Surrogate-model predictions

formula, symmetry, case, theory, binding energy of the neutral pair [eV]
zinc-blende InP, F-43m, "extra, interstitial chromium atom paired with an extra, interstitial lithium atom", ML-predicted HSE06, 0.26